Compound	Space group	Case	Method	Remark	Result
MnSiO<sub>3</sub>	P2<sub>1</sub>/c, #14	-	ML-r²SCAN+U and HSE06	-	ε<sub>inf</sub> 3.0
β-Al<sub>x</sub>In<sub>1−x</sub>GaO<sub>3</sub> (x = 0.75)/β-Al<sub>0.5</sub>In<sub>0.25</sub>Ga<sub>1.25</sub>O<sub>3</sub> on a (001) β-Al<sub>0.5</sub>Ga<sub>1.5</sub>O<sub>3</sub> substrate	-	-	an ML model of a dielectric-dependent hybrid + SOC	this method failed a lab check	valence band offset (β-Al<sub>0.75</sub>In<sub>0.25</sub>GaO<sub>3</sub> relative to β-Al<sub>0.5</sub>In<sub>0.25</sub>Ga<sub>1.25</sub>O<sub>3</sub>) -0.1 eV
YNiSn	P-62m	(10-11) surface	ML-DFT-r2SCAN	-	WF 3.4 eV
(Zr<sub>0.65</sub>Ti<sub>0.21</sub>Hf<sub>0.14</sub>)O<sub>2</sub> glass	-	-	ML-r²SCAN+rVV10	a learned potential made the glass	volumetric mass density 5.8 g/cm3
amorphous Ni48Al32Zr20 oxide	-	-	ML-r²SCAN+rVV10	a learned potential made the glass	volumetric mass density 4.7 g/cm3
Ga7BN8	Cm	B vacancy, in the growth that favours it most	ML-r²SCAN with HSE06 band edges	further charges may be stable	defect formation energy with E<sub>F</sub> halfway between the VBM and CBM 4.0 eV
GaScHf<sub>2</sub>N	Cmcm, #63	(130) surface	ML-RPBE	-	E<sub>ad</sub> of O using RPBE -2.9 eV
Co<sub>3</sub>Fe<sub>2</sub>Al<sub>2</sub>Mn<sub>3</sub>Li<sub>2</sub>	C2/m, #12	(11-2) surface	ML-DFT-r2SCAN	-	WF 4.0 eV